# Learned estimates of DFT results (not first-principles results)

With an ML model of the study of adsorption in HSE06 (starting from r²SCAN's structures), we obtain for the Ga$_4$GeAs$_2$S (101) surface (I$\bar{4}$2m, No. 121) a HSE06 adsorption energy of S of -0.37 eV.

With ML-RPBE, we obtain for the CuGaRhO$_4$ (100) surface (Imma, No. 74) a DFT-RPBE CO adsorption energy of -1.46 eV.

Calculations on the PdGa (001) surface (Cmcm, No. 63) with an ML model of the study of adsorption in HSE06+D4 (starting from r²SCAN's structures) yield an energy change on hydrogen adsorption using the HSE06 hybrid functional with Grimme's D4 dispersion of -0.12 eV.

With ML-RPBE, we obtain for the (103) surface of Pt2AuH2 (I4/mmm) a ΔE_H (RPBE) of -0.17 eV.

Calculations on the V$_5$Co$_6$Si$_3$N$_{10}$ (0001) surface (P3m1, No. 156) with ML-RPBE yield a ΔE_N (RPBE) of 0.64 eV.

With an ML model of the study of adsorption in HSE06+D4 (starting from r²SCAN's structures), we obtain for the La$_2$Bi$_{17}$ (10$\bar{1}$1) surface (R$\bar{3}$m, No. 166) an energy change on chlorine adsorption using the HSE06 hybrid functional with Grimme's D4 dispersion of -1.30 eV.

Calculations on the Ru$_4$AlGe$_3$ (0001) surface (R3, No. 146) with ML-RPBE yield a ΔE_H (RPBE) of -0.26 eV.

With an ML model of the study of adsorption in HSE06+D4 (starting from r²SCAN's structures), we obtain for the Ca$_2$BeZn$_3$P$_4$ (001) surface (P2$_1$/m, No. 11) a ΔE$_{ads}$(CO) at the HSE06-D4 level of -0.65 eV.

With ML-RPBE, we obtain for the ordered Hf$_{0.25}$Ti$_{0.75}$N (201) surface (Cmmm, No. 65) a ΔE_O (RPBE) of -0.63 eV.

Calculations on the Hf$_6$ZnIn$_5$ (010) surface (Cmmm, No. 65) with ML-RPBE yield a ΔE_O (RPBE) of -2.03 eV.

Calculations on the Rb$_7$Zn$_{29}$SbP$_{22}$ (001) surface (Pca2$_1$, No. 29) with ML-BEEF-vdW, on RPBE's structures yield an adsorption energy ΔE_O calculated with the BEEF-vdW functional of -0.01 eV.

Calculations on the (210) surface of CaSIn (Pnma) with ML-RPBE yield a ΔE_S (RPBE) of -0.92 eV.

Calculations on the Al$_6$Zn$_2$Cd$_3$Au$_4$ (10$\bar{1}$) surface (C2/m, No. 12) with ML-r2SCAN yield a r²SCAN adsorption energy of H$_2$O of -0.66 eV.

With ML-RPBE, we obtain for the (0001) surface of In7Ge3 (P-3m1) a ΔE_N (RPBE) of 1.35 eV.

Calculations on the Pr$_3$ZrTi$_4$Mn$_3$Ga$_4$ (001) surface (Cmc2$_1$, No. 36) with ML-RPBE yield a DFT-RPBE OH adsorption energy of -2.09 eV.

With an ML model of the study of adsorption in HSE06+D4 (starting from r²SCAN's structures), we obtain for the Ti$_5$Ru$_6$Sb (100) surface (Immm, No. 71) an energy change on sulfur adsorption using the HSE06 hybrid functional with Grimme's D4 dispersion of -3.25 eV.

With ML-RPBE, we obtain for the ZrNi$_4$As$_2$ (111) surface (P4$_2$/mnm, No. 136) a DFT-RPBE CH$_3$ adsorption energy of 0.54 eV.

With ML-r2SCAN, we obtain for the ZnIr$_5$ (131) surface (Cmmm, No. 65) an E$_{ads}$(H) from r2SCAN of -0.60 eV.

Calculations on the (001) surface of Ti4W8Zn3 (I4mm) with ML-RPBE yield a ΔE_H (RPBE) of -0.15 eV.

Calculations on the ZrAl$_4$Cu$_3$Ni$_4$Pd$_4$ (110) surface (P4, No. 75) with ML-r2SCAN yield an E$_{ads}$(N) from r2SCAN of -1.06 eV.

Calculations on the Ba$_2$Cu$_2$Sn (100) surface (C2/c, No. 15) with ML-r2SCAN yield an E$_{ads}$(H) from r2SCAN of -0.51 eV.

With an ML model of the study of adsorption in HSE06 (starting from r²SCAN's structures), we obtain for the (130) surface of Ba2BeP2 (Cmc21) an energy of adsorption of CO from the Heyd–Scuseria–Ernzerhof (HSE06) functional of -0.75 eV.

With ML-RPBE, we obtain for the Mn$_3$Ni$_3$BH (001) surface (Pmm2, No. 25) a ΔE_H (RPBE) of -0.30 eV.

Calculations on the Gd$_2$CuAl (110) surface (P4/mmm, No. 123) with ML-r2SCAN yield a r²SCAN adsorption energy of OH of -2.19 eV.

With ML-RPBE, we obtain for the Dy$_3$Mn$_2$Ir$_7$ (0001) surface (R$\bar{3}$m, No. 166) a ΔE_S (RPBE) of -2.63 eV.

With ML-RPBE, we obtain for the Y$_3$InN$_4$ (110) surface (P2/c, No. 13) a ΔE_Cl (RPBE) of -1.18 eV.

With an ML model of the study of adsorption in HSE06 (starting from r²SCAN's structures), we obtain for the YPd$_4$Sn$_3$ (110) surface (Pm, No. 6) an energy of adsorption of NH$_3$ from the Heyd–Scuseria–Ernzerhof (HSE06) functional of -0.96 eV.

Calculations on the GaTeAs (010) surface (Imm2, No. 44) with ML-r2SCAN yield a r²SCAN adsorption energy of NH$_3$ of -0.70 eV.

Calculations on the Y$_4$S$_3$ (010) surface (Cmmm, No. 65) with ML-RPBE yield a ΔE_H (RPBE) of -0.60 eV.

Calculations on the (001) surface of ZrVN (P4/nmm) with ML-BEEF-vdW, on RPBE's structures yield a BEEF-vdW adsorption energy of CO of -0.57 eV.

With an ML model of the study of adsorption in HSE06+D4 (starting from r²SCAN's structures), we obtain for the (110) surface of Ti2ZnRu2 (P4/nmm) an energy change on oxygen adsorption using the HSE06 hybrid functional with Grimme's D4 dispersion of -2.38 eV.

With an ML model of the study of adsorption in HSE06+D4 (starting from r²SCAN+D4's structures), we obtain for the (100) surface of Ag2CdZrSe2S2 (C2) a ΔE$_{ads}$(CO) at the HSE06-D4 level of -0.32 eV.